These calculated values have been blurred a little, so none is exact

Crystal & System & Method & Remark & Migration barrier (along [0 0 1]) [eV] \\
\hline
ZrSiO4 & interstitially diffusing Br carrying total charge -1, zircon-type & approximate r2SCAN & In r2SCAN a form with the displaced host atom further from the guest, or the host further rearranged, lies up to 1.1 eV below the lowest compact form & 0.06 \\